Estimates from a network trained on simulations for possibly hypothetical materials (not simulated directly):

We ran ML-r2SCAN+rVV10 on hexagonal Tm(0001) on top of cubic GeTe(100), lattice match 2 (remark: this method failed a lab check) and found that its work of separation is 2.53 J/m².
We ran ML-r2SCAN+rVV10 on amorphous In61Sn31Zn8 oxide (remark: a learned potential made the glass) and found that its Young's modulus is 113 GPa.
We ran ML-r2SCAN+U on CoNbO4 [Cmcm] (at 300 K) and found that its isotopically pure lattice thermal conductivity is 24.7 W/(m K).
We ran ML-DFT-r2SCAN on KMn3O6 [#62] and found that its shear modulus is 37.9 GPa.
When CH8AsN3O4 [#14] is calculated with ML-r2SCAN+rVV10, the hole mass is 10.2 m_e.
When the hexagonal Zn(0001)/α-SrTa2O6(100) contact is calculated with ML-r2SCAN+rVV10 with HSE06 band edges (remark: this method failed a lab check), the electron barrier is 0.21 eV.
We ran ML-DFT-r2SCAN on Ti5Ga4 [Pnma] and found that its formation energy is -0.48 eV per atom.
When the monoclinic MgV2O6(201)/orthorhombic La2TiO5(100) heterojunction, lattice match 2 is calculated with ML-r2SCAN+rVV10 with HSE06 band edges, the valence offset (film less substrate) is -1.04 eV.
We ran ML-DFT-r2SCAN on Mo55Si13B32 glass (at.%) (remark: a learned potential made the glass) and found that its density is 8.07 g/cm³.
When the junction between β-Al0.75In0.5Ga0.75O3 and β-Ga1.75In0.25O3, strained to β-Ga2O3 (010) is calculated with an ML model of a dielectric-dependent hybrid + spin-orbit coupling (remark: this method failed a lab check), the hole barrier from the first layer into the second is 0.08 eV.
We ran ML-DFT-r2SCAN on TiNiRh2 [P4/mmm] and found that its estimated band gap is 0.00 eV.
We ran an ML model of a dielectric-dependent hybrid + spin-orbit coupling on the junction between KTaO3 and CaZrO3, strained to Ba0.5Sr0.5Hf0.25Sn0.75O3 (001) (remark: this method failed a lab check) and found that its electron barrier from the first layer into the second is 2.04 eV.
When the (10-12) face of SrZr [#187] is calculated with ML-DFT-r2SCAN, the surface energy is 0.62 J/m².
We ran ML-DFT-r2SCAN on Cu2AuTa3S6 [P-62m] and found that its plasma frequency is 1.02 eV.
When CaZnSe2 [Pmn21] (at 300 K) is calculated with ML-r2SCAN+rVV10, the isotopically pure lattice thermal conductivity is 3.04 W/(m K).
When amorphous Si71Nb29 oxide is calculated with ML-r2SCAN+rVV10 (remark: a learned potential made the glass), the density is 2.79 g/cm³.